Estimates, from a fitted model

# ML-estimated heat of formation [eV/atom]; ML-estimated melting point [kelvins]
ZrAg3, -0.10 1377
thallic chloride, -0.82 437
DyMn3, -0.12 1492
MnFe4Co2Ge4, -0.18 1228
orthorhombic Ca2PbSe4 (No. 55), -1.36 1258
Mn2In, 0.00 1292
PH4Al(TeSe4)2 (P321), -0.24 574
AgSnCl5, -0.99 454